Compound, Space group, Case, Theory, Unrelaxed formation energy [eV]
Ni2Rh7, #55, "neutral Rh vacancy, Rh-rich", ML-DFT (r2SCAN), 1.67
Gd6IrO12, R-3, "neutral Ir vacancy, Ir-rich", ML-DFT (r2SCAN), 12.5
La6Zr3V24IrRh3, #216, "neutral La vacancy, La-rich", ML-DFT (r2SCAN), 2.73
SrPt3Zr2, #191, "neutral Zr vacancy, Zr-rich", ML-DFT (r2SCAN), 2.96
Cu2Zn3O4, #7, "neutral Cu vacancy, Cu-rich", ML-DFT (r2SCAN), 1.12
BaMg3S4, #223, "neutral S vacancy, S-rich", ML-DFT (r2SCAN), 4.89
La2YPd9, #123, "neutral La vacancy, La-rich", ML-r2SCAN+rVV10, 5.2
HfCo2AsN, #63, "neutral Hf vacancy, Hf-rich", ML-DFT (r2SCAN), 4.54
Sr3CuPtO6, #15, "neutral Cu vacancy, Cu-rich", ML-DFT (r2SCAN), 3.19
CaSnGe, Cmcm, "neutral Ca vacancy, Ca-rich", ML-DFT (r2SCAN), 2.74
Nb4NiGe2, Cmcm, "neutral Nb vacancy, Nb-rich", ML-DFT (r2SCAN), 2.62
Al7InSb8Te3As, #12, "neutral In vacancy, In-rich", ML-r2SCAN+rVV10, 1.65
ScRh2, #62, "neutral Rh vacancy, Rh-rich", ML-DFT (r2SCAN), 1.92
Pt3Mo, R-3c, "neutral Pt vacancy, Pt-rich", ML-DFT (r2SCAN), 1.83
ScTi4Sr8, R-3m, "neutral Sr vacancy, Sr-rich", ML-DFT (r2SCAN), 1.52
Li2In2SiS6, #9, "neutral In vacancy, In-rich", ML-DFT (r2SCAN), 5.9
HgBa3Te4, #215, "neutral Hg vacancy, Hg-rich", ML-r2SCAN+rVV10, 2.52
C6H8CdF2N2, #11, "neutral N vacancy, N-rich", ML-r2SCAN+rVV10, 6.5
Zr8H12O4, P-1, "neutral Zr vacancy, Zr-rich", ML-r2SCAN+rVV10, 3.57
Cr6BC3, #11, "neutral B vacancy, B-rich", ML-DFT (r2SCAN), 1.66
CaIr2Al2, #129, "neutral Ca vacancy, Ca-rich", ML-DFT (r2SCAN), 4.00
La3Pd4Zn4, Immm, "neutral Pd vacancy, Pd-rich", ML-DFT (r2SCAN), 1.90
BaZn13, #226, "neutral Zn vacancy, Zn-rich", ML-DFT (r2SCAN), 0.87
pseudolyonsite (Cu3V2O8), -, "neutral Cu vacancy, Cu-rich", ML-DFT (r2SCAN), 4.13
V3CoB6C2, #183, "neutral vanadium vacancy, V-rich", ML-DFT (r2SCAN), 3.83
Sc2TaRu5B2, #127, "neutral Sc vacancy, Sc-rich", ML-DFT (r2SCAN), 5.03
ZnSnB2MoO9, I41/a, "neutral B vacancy, B-rich", ML-DFT (r2SCAN), 11.5
LiTa2N3, Pmmn, "neutral Li vacancy, Li-rich", ML-DFT (r2SCAN), 1.88
AgInCr2O8, #13, "neutral In vacancy, In-rich", ML-DFT (r2SCAN), 9.6
MgI2, #142, "neutral Mg vacancy, Mg-rich", ML-r2SCAN+rVV10, 5.4
SrCaSi, #12, "neutral Ca vacancy, Ca-rich", ML-DFT (r2SCAN), 2.60
Nb14S5, #62, "neutral Nb vacancy, Nb-rich", ML-DFT (r2SCAN), 1.49